Estimates for ideal, clean interfaces

Formula & Method & Work of separation [J/m²] \\
\hline
Co₂MnSi(110) [Fm3̄m]/Ru₅Si₃(110) [Pbam] junction & ML-estimated r2SCAN+rVV10 & 4.45 \\
CaCl₂(110) [Pnnm]/BeO(101̄0) [P6₃mc] junction & ML-estimated r2SCAN+rVV10 & 0.62 \\